Machine-learning estimates, not calculations

Compound & Functional & Remark & Work of separation [J/m²] \\
\hline
ZrSi2 (001) on top of Rh2O3 (010) & ML-estimated r2SCAN+rVV10 & this method failed a lab check: work of separation & 3.68 \\
PtIn2 (111) on top of TiRe (110) & ML-estimated r2SCAN+rVV10 & - & 2.73 \\